Estimates, from a fitted model

# ML-estimated Debye temperature [K]; ML-estimated bulk modulus [GPa]; ML-estimated total thermal conductivity [W/(cm K)]; ML-estimated shear modulus [GPa]
Sn7Ni2La3Cu: 250, 78, 0.156, 36.6
Ti4Cu2S [Fd-3m]: 390, 145, 0.0456, 66
TmPdBi: 207, 95, 0.0265, 40.9
CuRh2Se3.9Te0.1: 196, 97, 0.0191, 23.6
CGa3N [I4mm]: 460, 127, 0.094, 82
ScNbV [Im-3m]: 247, 105, 0.158, 29.9
Hf5SiSn3: 285, 125, 0.097, 75
Sr6.49Ni7.51As7: 268, 71, 0.158, 33.6
DySSc: 316, 81, 0.094, 45.2
CoZnLa: 203, 60, 0.060, 20.0
Mo4Ga20.1S0.9: 281, 87, 0.0285, 51
TiLaHf: 186, 56, 0.069, 23.5
Fe3Hf7B8: 487, 211, 0.145, 148
Y3Ti4Pb4: 237, 79, 0.0475, 37.0
AlCoY4: 274, 60, 0.0123, 30.2
Br15Ir2S15: 134, 10.3, 0.0129, 6.0
Ti0.8Zr0.2: 321, 98, 0.158, 38.2
Ti2AlC0.27N0.73: 718, 166, 0.255, 120
Ti2Ag0.5Sn0.5C: 441, 145, 0.220, 76
Ir3Sr2S2: 223, 112, 0.056, 40.7
CoPrGe2: 324, 105, 0.166, 48.4
Ga12PdLu2: 282, 82, 0.237, 41.1
In3Al18Zr2: 363, 80, 0.247, 39.6
Hf0.49Ta0.51: 154, 134, 0.190, 35.8